Estimated by a model fitted to DFT

Compound, System, Method, Remark, Result
zircon-type ZrSiO₄, substitutional fluorine on the oxygen site adjacent to substitutional zinc on the silicon site, surrogate HSE06, shallow levels aren't counted, transition level above valence band (-1/-3) 6.37 eV
3C-carborundum, substitutional sulfur on the carbon site adjacent to substitutional antimony on the carbon site, ML-HSE06, shallow levels aren't counted, transition level above valence band (+3/+2) 1.95 eV